Calculated results with some random noise added

Task: estimate the approximate HSE06 result for the Ti_Hf-Zr_Hf pair in HfO2 (space group Pca21).
Answer: transition level above valence band (+1/0) 0.44 eV